Estimates from a network trained on simulations:

* C3 Ca3 Se1 in P6̄m2, boron-for-carbon substitution, in the growth that favours it most: ML-r²SCAN with HSE06 band edges (remark: further charges may be stable) formation energy with Fermi level in mid gap 0.51 eV
* monolayer GeS on a PtTe₂ electrode: ML-r²SCAN+rVV10 unrelaxed work of separation 0.33 J/m²